the Ti2AlC(0001) (P63/mmc)/PtS2(0001) (P-3m1) interface was studied in ML-r²SCAN+rVV10 (remark: this method failed a lab check), where its work of separation equals 3.4 J/m². Within ML-r²SCAN+rVV10, the ZnGa2O4(110) (Fd-3m)/CuGaO2(01-12) (R-3m) interface (remark: this method failed a lab check) is found to have a work of separation of 1.2 J/m². Within ML-r²SCAN+rVV10, C2/m Ga4GeO8(20-1) on Fdd2 Au2O3(010) (remark: this method failed a lab check) is found to have a work of separation of 1.3 J/m². Within ML-r²SCAN+rVV10, Pm-3m Ni3Si(100) on P-3m1 Er2O2Se(0001) (remark: this method failed a lab check) is found to have a work of separation of 1.9 J/m². Within ML-r²SCAN+rVV10, P-43n Ag3PO4(100) on P63/mmc MoSe2(0001) (remark: this method failed a lab check) is found to have a work of separation of 0.6 J/m². the Cs2PtCl6(100) (Fm-3m)/SrSi6N8(100) (Imm2) interface was studied in ML-r²SCAN+rVV10 (remark: this method failed a lab check), where its work of separation equals 0.3 J/m². the TlInTe2(100) (I4/mcm)/ZrO2(100) (P42/nmc) interface was studied in ML-r²SCAN+rVV10 (remark: this method failed a lab check), where its work of separation equals 0.4 J/m². Within ML-r²SCAN+rVV10, the Cr2AlC(0001) (P63/mmc)/Al2O3(0001) (R-3c) interface, coincidence cell 2 (remark: this method failed a lab check) is found to have a work of separation of 1.9 J/m². Within ML-r²SCAN+rVV10, the NiB(110) (Cmcm)/MgGeN2(010) (Pna21) interface (remark: this method failed a lab check) is found to have a work of separation of 2.2 J/m². Within ML-r²SCAN+rVV10, P63/mmc Ru(0001) on P63/mmc TlInS2(0001) (remark: this method failed a lab check) is found to have a work of separation of 1.1 J/m². Within ML-r²SCAN+rVV10, R-3m SrSn2As2(0001) on Fm-3m NaBr(100), fit 2 (remark: this method failed a lab check) is found to have a work of separation of 0.2 J/m². Within ML-r²SCAN+rVV10, the K2PtCl4(001) (P4/mmm)/Ca2Al2O5(110) (Ima2) interface (remark: this method failed a lab check) is found to have a work of separation of 0.8 J/m². the MnS(100) (Fm-3m)/Si3N4(0001) (P63/m) interface was studied in ML-r²SCAN+rVV10 (remark: this method failed a lab check), where its work of separation equals 2.0 J/m². Within ML-r²SCAN+rVV10, the IrSi(101) (Pnma)/Gd2BiO2(101) (I4/mmm) interface (remark: this method failed a lab check) is found to have a work of separation of 1.6 J/m². Within ML-r²SCAN+rVV10, the BaTe(100) (Fm-3m)/W(110) (Im-3m) interface, coincidence cell 3 (remark: this method failed a lab check) is found to have a work of separation of 1.5 J/m². Within ML-r²SCAN+rVV10, the Ag2BaSnS4(010) (I222)/BaNb4O6(001) (P4/mmm) interface, coincidence cell 2 (remark: this method failed a lab check) is found to have a work of separation of 0.8 J/m². Within ML-r²SCAN+rVV10, the Ti3AlN(100) (Pm-3m)/NaN3(01-12) (R-3m) interface (remark: this method failed a lab check) is found to have a work of separation of 2.0 J/m². the Al(111) (Fm-3m)/InSiTe3(0001) (P-31m) interface was studied in ML-r²SCAN+rVV10 (remark: this method failed a lab check), where its work of separation equals 0.5 J/m². Within ML-r²SCAN+rVV10, the Hf3Ge2(100) (P4/mbm)/CaAgP(10-10) (P-62m) interface (remark: this method failed a lab check) is found to have a work of separation of 2.7 J/m². the MoO2(001) (P42/mnm)/NiO(100) (Fm-3m) interface was studied in ML-r²SCAN+rVV10 (remark: this method failed a lab check), where its work of separation equals 2.3 J/m². Within ML-r²SCAN+rVV10, the Cs2PbCl6(110) (Fm-3m)/Si3Ge(112) (P-4m2) [diamond structure (110)] interface (remark: this method failed a lab check) is found to have a work of separation of 1.5 J/m². the PaAs(100) (Fm-3m)/Ge(100) (Fd-3m) interface was studied in ML-r²SCAN+rVV10 (remark: this method failed a lab check), where its work of separation equals 1.7 J/m². the TaB2(10-12) (P6/mmm)/Pt3Te4(0001) (R-3m) interface was studied in ML-r²SCAN+rVV10 (remark: this method failed a lab check), where its work of separation equals 2.0 J/m². P4/nmm CuMnAs(100) on I4/mmm ZrH2(101) was studied in ML-r²SCAN+rVV10 (remark: this method failed a lab check), where its work of separation equals 2.0 J/m². the Bi2Se3O10(11-1) (C2/c)/LaBi(100) (Fm-3m) interface was studied in ML-r²SCAN+rVV10 (remark: this method failed a lab check), where its work of separation equals 0.8 J/m². the PtAs2(110) (Pa-3)/ZnO(0001)B (P63mc) interface, coincidence cell 2 was studied in ML-r²SCAN+rVV10 (remark: this method failed a lab check), where its work of separation equals 1.5 J/m². Within ML-r²SCAN+rVV10, I41md NbP(001) on I41/amd Mo2N(001) (remark: this method failed a lab check) is found to have a work of separation of 4.1 J/m². the SrZrN2(10-14) (R-3m)/CdCN2(01-12) (R-3m) interface was studied in ML-r²SCAN+rVV10 (remark: this method failed a lab check), where its work of separation equals 0.9 J/m². Within ML-r²SCAN+rVV10, the Cs2GeF6(111) (Fm-3m)/YGe3(001) (Cmcm) interface (remark: this method failed a lab check) is found to have a work of separation of 0.4 J/m². Within ML-r²SCAN+rVV10, the TaC(100) (Fm-3m)/In2Ge2O7(010) (C2/m) interface (remark: this method failed a lab check) is found to have a work of separation of 1.7 J/m². the HfSi(001) (Pnma)/SnO2(100) (P42/mnm) interface was studied in ML-r²SCAN+rVV10 (remark: this method failed a lab check), where its work of separation equals 2.6 J/m². the Ag2F(01-11) (P-3m1)/NaCl(100) (Fm-3m) interface was studied in ML-r²SCAN+rVV10 (remark: this method failed a lab check), where its work of separation equals 0.5 J/m².